{"formula": "melt-quenched amorphous Co94Zr6 (at.%)", "xc": "ML-r²SCAN", "remark": "a learned potential made the glass", "formation energy [eV/atom]": 0.06}
{"formula": "glassy Ge19Te52Se29 (at.%)", "xc": "ML-r2SCAN+rVV10", "remark": "a learned potential made the glass", "formation energy [eV/atom]": -0.02}
{"formula": "glassy Zr52Ta9W6N33 (at.%)", "xc": "ML-r²SCAN", "remark": "a learned potential made the glass", "formation energy [eV/atom]": -0.95}
{"formula": "amorphous Fe65Co28Hf7", "xc": "ML-r²SCAN", "remark": "a learned potential made the glass", "formation energy [eV/atom]": 0.03}
{"formula": "glassy Sr0.75Hf0.25O1.12N0.08", "xc": "ML-r2SCAN+rVV10", "remark": "a learned potential made the glass", "formation energy [eV/atom]": -3.13}
{"formula": "glassy Sn39Si34Te17Se10 (at.%)", "xc": "ML-r2SCAN+rVV10", "remark": "a learned potential made the glass", "formation energy [eV/atom]": 0.05}
{"formula": "glassy Sn10As63Sb3Te24 (at.%)", "xc": "ML-r2SCAN+rVV10", "remark": "a learned potential made the glass", "formation energy [eV/atom]": 0.08}
{"formula": "glassy Ga34Te41Se25 (at.%)", "xc": "ML-r2SCAN+rVV10", "remark": "a learned potential made the glass", "formation energy [eV/atom]": -0.33}
{"formula": "glassy Ge39Te49Se12 (at.%)", "xc": "ML-r2SCAN+rVV10", "remark": "a learned potential made the glass", "formation energy [eV/atom]": 0.02}
{"formula": "amorphous Zr79La21 oxide", "xc": "ML-r2SCAN+rVV10", "remark": "a learned potential made the glass", "formation energy [eV/atom]": -3.71}
{"formula": "glassy (ZnO)0.653(ZrO2)0.176(SnO2)0.135(In2O3)0.036", "xc": "ML-r2SCAN+rVV10", "remark": "a learned potential made the glass", "formation energy [eV/atom]": -2.04}
{"formula": "glassy Ge17As44Se39 (at.%)", "xc": "ML-r2SCAN+rVV10", "remark": "a learned potential made the glass", "formation energy [eV/atom]": -0.03}